Compound  Functional  Remark  Result
melt-quenched amorphous Ge$_{23}$As$_{29}$Se$_4$S$_{44}$ (at.%)  ML-r2SCAN+D3  a learned potential made the glass  predicted band gap excluding tail states 1.81 eV
melt-quenched amorphous Ge$_{16}$As$_{27}$Te$_{57}$ (at.%)  ML-HSE  a learned potential made the glass  predicted band gap excluding tail states 1.35 eV
melt-quenched amorphous Ge$_{12}$Si$_{22}$S$_{66}$ (at.%)  ML-r2SCAN+D3  a learned potential made the glass  predicted band gap excluding tail states 2.68 eV
amorphous Si89La11 oxynitride with 40% N  ML-r²SCAN  a learned potential made the glass  predicted band gap (tail states included) 3.28 eV
melt-quenched amorphous SiO$_2$–Sc$_2$O$_3$–Al$_2$O$_3$ (57.1 mol% SiO$_2$, 25 mol% Sc$_2$O$_3$, 17.9 mol% Al$_2$O$_3$)  ML-r²SCAN  a learned potential made the glass  predicted band gap (tail states included) 4.27 eV
amorphous Ge18As17S65  ML-r2SCAN+D3  a learned potential made the glass  predicted band gap excluding tail states 2.37 eV
amorphous Ge24Sb32S44  ML-HSE  a learned potential made the glass  predicted band gap excluding tail states 1.75 eV
melt-quenched amorphous SiO$_2$–SrO (88 mol% SiO$_2$, 12 mol% SrO)  ML-HSE  a learned potential made the glass  predicted band gap (tail states included) 5.53 eV